Estimates, from a fitted model

Each compound, then its ML-estimated formation energy [eV/atom]
CsKSi2O5 is -2.9
CrMgH12Se10 is -0.30
Hf6CoGa2 is -0.43
Ga3Pt is -0.47
BiS0.26Se0.74I is -0.37
Mo5Zr2K2O20 is -2.4
AgTlS2 is -0.19
Yb2Te2.77S0.23 (R-3m) is -1.5
Nb3Ag is 0.07
CoH6NO7 is -0.8
GaLu7O12 is -3.7
V0.04Cr2S3 (R-3) is -0.9